Machine-learning estimates, not calculations

We ran surrogate r2SCAN+rVV10 on I-43d Y2C3(110) on Pm-3m ScAl3(110) and found that its ideal work of separation is 2.36 J m⁻².
We ran surrogate r2SCAN+rVV10 on a cubic CsCl(110)/cubic CuI(110) junction and found that its ideal work of separation is 0.28 J m⁻².
When a cubic LaAlO3(110)/cubic RbI(100) junction is calculated with surrogate r2SCAN+rVV10, the ideal work of separation is 0.33 J m⁻².
When Pb(111) on a TiAl-terminated Ti3AlN(111) substrate is calculated with surrogate r2SCAN+rVV10 (remark: this method has passed no lab check, and failed one on pairs that react), the ideal work of separation is 2.08 J m⁻².